Machine-learning estimates, not calculations

ML-HSE06 gives N-site Se next to an interstitial vanadium atom in sinoite (disilicon dinitride oxide) (remark: shallow levels aren't counted) an ε(+1/+2) − E_v of 3.19 eV.

estimated HSE06 predicts that Hf migration by the vacancy mechanism in BAs (F-43m) (zinc-blende, on B's site, paired with a vacancy of B, charge -2) has a migration barrier of 3.89 eV.